Estimates, from a fitted model

Each compound, then its ML-estimated band gap [electronvolts]
gadolinium aluminum gallium antimonide (GdAl2GaSb4) = 0.56
Ba2NdRuN0.2O5.8 = 1.3
Ta2CuAsS10 = 1.5
Ca2P2O5 = 5.1
Mg0.1Ga1.9O3 = 5.1
SrZr(SbO4)2 = 3.8
SmCsTe3Hg = 1.7
NdH2NO5 = 4.6
Ga2GeSe = 1.2
Rb2NaAlH6 = 4.0
TbSCl = 3.3
titanium tantalum nitride (TiTaN3) = 1.3
sodium copper titanium telluride (NaCu3TiTe4) [P-43m] = 1.3
NaGaS1.11Se0.89 = 3.1
Sb2Se2.75S0.25 [Pnma] = 1.2
AlHg2SbI4 [Pbcn] = 2.0